Machine-learning estimates, not calculations

monoclinic HfO2 (P21/c), Re on Hf's site next to interstitial Li / ML-HSE (remark: shallow levels aren't counted) / (4+/3+) defect level above the top of the valence band: 1.77 eV